Estimates from a network trained on simulations for real and hypothetical materials (not first-principles results).

We ran ML-r²SCAN+rVV10 on amorphous Rh79La21 oxide (remark: a learned potential made the glass) and found that its modulus of elasticity in tension is 91 GPa.